Q: What does ML-r2SCAN+U give for YAg3Co4O12 (Im-3) (remark: without LO-TO splitting)?
A: The maximum zone-center phonon frequency (no LO-TO splitting) is 660 cm^-1.

Q: What does ML-r2SCAN give for Sr3Y9Te16Pt4 (Pm, No. 6) (remark: without LO-TO splitting)?
A: The maximum zone-center phonon frequency (no LO-TO splitting) is 204 cm^-1.

Task: estimate the ML-r2SCAN+U result for NiGaF5 (C2/c, No. 15) (remark: without LO-TO splitting).
Answer: maximum zone-center phonon frequency (no LO-TO splitting) 639 cm^-1

Q: What does ML-r2SCAN give for Ba3SrV8O24 (Cc) (remark: without LO-TO splitting)?
A: The maximum zone-center phonon frequency (no LO-TO splitting) is 1013 cm^-1.

Q: What does ML-HSE06 give for CrNbO4 (C2/m, No. 12) (remark: without LO-TO splitting)?
A: The maximum zone-center phonon frequency (no LO-TO splitting) is 913 cm^-1.

Q: What does ML-r2SCAN give for LaCa5 (P6/mmm, No. 191) (remark: without LO-TO splitting)?
A: The maximum zone-center phonon frequency (no LO-TO splitting) is 182 cm^-1.

Q: What does ML-r2SCAN+U give for Ho4CoCr3O12 (P-1, No. 2) (remark: without LO-TO splitting)?
A: The maximum zone-center phonon frequency (no LO-TO splitting) is 691 cm^-1.

Q: What does ML-r2SCAN+U give for MnCr2Sb2(PO4)6 (P-1) (remark: without LO-TO splitting)?
A: The maximum zone-center phonon frequency (no LO-TO splitting) is 1258 cm^-1.

Q: What does ML-r2SCAN give for ScCu2 (Cmcm, No. 63) (remark: without LO-TO splitting)?
A: The maximum zone-center phonon frequency (no LO-TO splitting) is 252 cm^-1.

Task: estimate the ML-r2SCAN+rVV10 result for KCa28Te21S13 (P2/c, No. 13) (remark: without LO-TO splitting).
Answer: maximum zone-center phonon frequency (no LO-TO splitting) 313 cm^-1

Q: What does ML-r2SCAN+rVV10 give for KRa7AlP57 (Cc, No. 9) (remark: without LO-TO splitting)?
A: The maximum zone-center phonon frequency (no LO-TO splitting) is 527 cm^-1.

Q: What does ML-r2SCAN give for Ca4SnS5 (C2/m, No. 12) (remark: without LO-TO splitting)?
A: The maximum zone-center phonon frequency (no LO-TO splitting) is 273 cm^-1.

Task: estimate the ML-r2SCAN result for Co3TaS4 (R3m) (remark: without LO-TO splitting).
Answer: maximum zone-center phonon frequency (no LO-TO splitting) 432 cm^-1

Q: What does ML-r2SCAN give for Bi3CuSnS7 (P6_3, No. 173) (remark: without LO-TO splitting)?
A: The maximum zone-center phonon frequency (no LO-TO splitting) is 345 cm^-1.

Task: estimate the ML-r2SCAN+rVV10 result for BaAg2SiSe4 (I222, No. 23) (remark: without LO-TO splitting).
Answer: maximum zone-center phonon frequency (no LO-TO splitting) 410 cm^-1

Q: What does ML-r2SCAN give for TiGe5O12 (C2, No. 5) (remark: without LO-TO splitting)?
A: The maximum zone-center phonon frequency (no LO-TO splitting) is 931 cm^-1.

Task: estimate the ML-r2SCAN+rVV10 result for Rb3Er2Cl9 (R-3c, No. 167) (remark: without LO-TO splitting).
Answer: maximum zone-center phonon frequency (no LO-TO splitting) 304 cm^-1

Q: What does ML-r2SCAN give for Ca3Ta2O8 (Cmce, No. 64) (remark: without LO-TO splitting)?
A: The maximum zone-center phonon frequency (no LO-TO splitting) is 879 cm^-1.

Q: What does ML-r2SCAN+rVV10 give for BaSrIn4Te4O4 (Cccm, No. 66) (remark: without LO-TO splitting)?
A: The maximum zone-center phonon frequency (no LO-TO splitting) is 614 cm^-1.

Task: estimate the ML-r2SCAN+rVV10 result for TlCd7As8P8 (P6_3mc, No. 186) (remark: without LO-TO splitting).
Answer: maximum zone-center phonon frequency (no LO-TO splitting) 397 cm^-1

Q: What does ML-r2SCAN give for Ti3Pd4Bi2Sb2 (I-42m) (remark: without LO-TO splitting)?
A: The maximum zone-center phonon frequency (no LO-TO splitting) is 236 cm^-1.

Task: estimate the ML-r2SCAN result for CsBa2GeIrO4F4 (P-1, No. 2) (remark: without LO-TO splitting).
Answer: maximum zone-center phonon frequency (no LO-TO splitting) 780 cm^-1

Q: What does ML-r2SCAN give for C9H14O6 (P2_1, No. 4) (remark: without LO-TO splitting)?
A: The maximum zone-center phonon frequency (no LO-TO splitting) is 3226 cm^-1.

Q: What does ML-PBE0 give for KRbSiO3 (C2/m, No. 12) (remark: without LO-TO splitting)?
A: The maximum zone-center phonon frequency (no LO-TO splitting) is 1053 cm^-1.